Predictions of a model fitted to DFT for possibly hypothetical materials (not simulated directly)

compound, space group, case, method, remark, result
Ho2Mn2Ru, Immm, -, ML-DFT-r2SCAN, 4f moments left out, Fermi-level spin polarization magnitude 0.2 %
SmRe2Si2 (samarium rhenium silicide), #140, -, ML-DFT-r2SCAN, -, absorptive part of the interband relative permittivity at 0.5 eV 40.2
Ca2ZnSbAs, #11, at 300 K, ML-r²SCAN+rVV10, -, median mean free path of heat-carrying phonons 20.3 nm
Ta5Ge3 (tantalum germanide), #140, "neutral Ta monovacancy, Ta-rich", ML-DFT-r2SCAN, -, change in net magnetisation 0.00 Bohr magnetons